Calculated results with some random noise added

At the approximate HSE06 level, a pair made of a germanium substitutional on aluminum and a carbon substitutional on oxygen in corundum (aluminum(III) oxide) (remark: C_O–Ge_Al(+4) may not be converged; the host may rearrange around C_O–Ge_Al(+4)) shows an Eb (isolated defects minus complex) for C_O⁺³ + Ge_Al⁺¹ ⇌ (C_O-Ge_Al)⁺⁴ of -0.99 eV. According to approximate HSE06, a pair made of an interstitial hydrogen atom and a sulfur substitutional on phosphorus in zinc-blende indium monophosphide has an Eb (isolated defects minus complex) for S_P⁺¹ + Hᵢ⁺¹ ⇌ (S_P-Hᵢ)⁺² of -0.26 eV. According to approximate HSE06, a pair made of a beryllium substitutional on silicon and an aluminum substitutional on silicon in 4H-carborundum has an Eb (isolated defects minus complex) for Al_Si⁻¹ + Be_Si⁻¹ ⇌ (Al_Si-Be_Si)⁻² of -0.56 eV. At the approximate HSE06 level, a pair made of an interstitial hydrogen atom and a fluorine substitutional on oxygen in baddeleyite (zirconium(IV) oxide) shows an Eb (isolated defects minus complex) for F_O⁺¹ + Hᵢ⁻¹ ⇌ (F_O-Hᵢ)⁰ of 0.45 eV.